The following values are all machine-learning estimates of the named functional's results, rather than calculations or measurements. Some random noise has been added.

If ML-predicted r2SCAN+rVV10 is used for Cu(001)/Mo2C(111) (ζ-Fe2N structure) with 6.1 H atoms per square nanometre between film and substrate (remark: this method has passed no lab check, and failed one on pairs that react), the resulting relaxed separation work is 2.6 J/m2.
Based on ML-predicted r2SCAN, the relaxed interfacial work of separation for Ag(111) on ZrO2(111) (baddeleyite structure) with 6.1e14 C atoms per square centimetre trapped beneath the film (remark: not checked against measurements) is estimated at 0.0 J/m².
ML-predicted r2SCAN+rVV10 predicts the work of separation after relaxation for the W(110)/rhombohedral trifluoride-type AlF3(01-12) interface with 4.2e14 atoms/cm² of Zr (remark: this method failed a lab check: a work of adhesion's change between two substrates) to be 1.3 J/m2.
System: rutile-type TiO2(101) coated with Re(0001), with N at 13.0 atoms per nm² at the boundary (remark: not checked against measurements); functional: ML-predicted r2SCAN; relaxed film-substrate work of separation: about 0.06 J/m².
This section concerns the Sn(100)/LiF(001) (rock salt structure) stack with O at a dose of 5.6e14 cm^-2 between the layers (remark: not checked against measurements), whose work of separation after relaxation in ML-predicted r2SCAN is 0.2 J/m2.
Density functional theory with ML-predicted r2SCAN puts the work of adhesion (energy per area to part the interface into relaxed surfaces, leaving the impurity where the energy is lower) for the Pd(001)/HfO2(-111) (baddeleyite structure) interface with F at 0.83 monolayer coverage (remark: not checked against measurements) at 1.4 J/m2.
Note on Cu(111) in contact with tugarinovite-type MoO2(-101) across an interface containing a sheet density of 3.7e14 Si atoms per cm² (remark: this method has passed no lab check, and failed one on pairs that react): relaxed film-substrate work of separation with ML-predicted r2SCAN+rVV10 is 1.36 J/m2.
